Estimates, from a fitted model

Columns: ML-estimated melting temperature [K]; ML-estimated energy of formation [eV/atom]
tellurium(II) oxide: 919 -0.81
Rb₂Ca₃I₆Br₂: 864 -1.92
BaHg₂: 923 -0.54
MgGe₃: 736 -0.05
Cs6TbBi2Cl15: 916 -1.95
Si2Ag2Se5: 851 -0.45
NiPS1.24Se1.76: 1019 -0.36
Ag3SbS4: 909 -0.17
Sr₂Pd: 974 -0.44
Ta₂ZrSe₇: 1536 -1.00
La₁₂Cu₃SnO₂₃: 2089 -3.17
ScCr₂: 1735 0.01
BeGa₂O₄: 1906 -2.52
Cl₃OAs: 288 -0.81
LiHfSeN: 1900 -1.65
Ni₂PdTa₄Se₁₂ (#12): 1408 -0.71